amorphous Si49Al43Ba8 oxynitride with 34% N was studied in ML-r2SCAN with HSE06's shift (remark: a learned potential made the glass; this method failed a lab check), where its estimated Tauc gap equals 5.17 eV. Within ML-r2SCAN with HSE06's shift, non-crystalline Se74Ge16Sb10 (remark: a learned potential made the glass; this method failed a lab check) is found to have an estimated Tauc gap of 1.60 eV. non-crystalline Se62Ge34As4 was studied in ML-r2SCAN with HSE06's shift (remark: a learned potential made the glass; this method failed a lab check), where its estimated Tauc gap equals 1.48 eV. amorphous Ga4Ge5Te91 was studied in ML-r2SCAN with HSE06's shift (remark: a learned potential made the glass; this method failed a lab check), where its estimated Tauc gap equals 0.53 eV.